# Surrogate-model predictions for possibly hypothetical materials (not calculations)

[ML-r2SCAN with HSE06 band edges] Cu2ZnGeS4 (copper zinc germanium sulfide) [Pmn21], Mg dopant on a Cu site, in the growth that favours it most (remark: further charges may be stable): defect formation energy at mid-gap = 0.88 eV
[ML-DFT-r2SCAN] Ti3CsGeSe3 [P-42m]: predicted bandgap energy = 0.00 eV
[ML-DFT-r2SCAN] Y3Zr8P14 [P21/c] (remark: without LO-TO splitting): top zone-centre optical mode = 380 cm⁻¹
[ML-r2SCAN+rVV10] AgYbSe2 [P212121] (remark: without LO-TO splitting): top zone-centre optical mode = 201 cm⁻¹
[ML-r2SCAN+rVV10] I-42d zinc germanium arsenide (110) with a P63mc aluminum nitride (11-20) overlayer (remark: this method failed a lab check): interfacial work of separation = 1.10 J/m²
[ML-r2SCAN+rVV10 with HSE06 band edges] P63/m Si3N4(10-10) on P3121 Te(10-10): valence band offset of Si3N4 with respect to Te = -1.93 eV
[ML-DFT-r2SCAN] Cu [Fm-3m], dilute La solute: solution energy relative to the elemental solute = 2.32 eV
[ML-r2SCAN+rVV10] ζ-Fe2N-type ditungsten carbide (111)–cobalt(0001) interface (remark: this method failed a lab check): interfacial work of separation = 3.82 J/m²
[an ML model of a dielectric-dependent hybrid with spin–orbit coupling] SrHf0.25Zr0.75O3/Sr0.5Pb0.5Hf0.5Ti0.5O3 heterojunction, pseudomorphic on PbHfO3(001) (remark: this method failed a lab check): conduction band offset of Sr0.5Pb0.5Hf0.5Ti0.5O3 with respect to SrZr0.75Hf0.25O3 = -1.29 eV
[ML-DFT-r2SCAN] TaMgAcBaO6 [Cc] (remark: without LO-TO splitting): top zone-centre optical mode = 797 cm⁻¹
[ML-HSE06 with spin–orbit coupling] Cd0.8125Zn0.1875Se/In0.125Al0.6875Ga0.1875As heterojunction, pseudomorphic on GaAs(001) (remark: this method failed a lab check): conduction band offset of In0.125Al0.6875Ga0.1875As with respect to Zn0.1875Cd0.8125Se = 0.92 eV
[ML-DFT-r2SCAN] Fe4Ge [P-1], (010) surface plane: E_surf = 1.88 J/m²
[ML-r2SCAN+rVV10] amorphous In20Ge3Se68Te9 (remark: a learned potential made the glass): density = 5.07 g/cc
[ML-HSE06 with spin–orbit coupling] In0.1875Ga0.8125As0.25P0.5625Sb0.1875/Ga0.375Al0.625Sb heterojunction, pseudomorphic on InP(001) (remark: this method failed a lab check): conduction band offset of Al0.625Ga0.375Sb with respect to In0.1875Ga0.8125As0.25P0.5625Sb0.1875 = 0.44 eV
[ML-DFT-HSE06] amorphous 36.6La2O3-47.3SiO2-16Sc2O3 (mol%) (remark: a learned potential made the glass): predicted energy gap including band tails = 5.49 eV
[ML-r2SCAN+rVV10] CdCaTe2 [R3m], cadmium–calcium anti-site defect pair, charge: 0: energy cost of swapping two nearby atoms = 0.00 eV
[ML-DFT-r2SCAN] amorphous Ge28In13Se42Te17 (remark: a learned potential made the glass): static relative permittivity εr = 18.5
[ML-DFT-r2SCAN] Pd4MgLa3 [P4/mmm]: B0 = 74 GPa
[ML-DFT-r2SCAN] Ca2SiO4 [C2/c]: conduction-band effective mass = 0.51 mₑ
[ML-DFT-r2SCAN] ZrTlFrSe3 [P21/c], (001) surface plane: valence band maximum below the vacuum level = 4.45 eV
[ML-DFT-r2SCAN] Ac2Ti2O7 [Cmc21], Ac and Ti on each other's sites, charge: 0: energy cost of swapping two nearby atoms = 3.85 eV
[ML-DFT-r2SCAN] amorphous Si0.94Al0.04Ti0.02O1.724N0.171 (remark: a learned potential made the glass): E_form = -2.72 eV atom⁻¹
[ML-r2SCAN+rVV10 with HSE06 band edges] Fm-3m manganese(II) oxide (100) contacted by Fm-3m tantalum carbide (100) (remark: this method failed a lab check): φBn = 0.98 eV
[ML-r2SCAN with HSE06 band edges] Sn2Ag3Si3P6 [I-43m], S dopant on a P site, in the growth that favours it most (remark: further charges may be stable): defect formation energy at mid-gap = 1.30 eV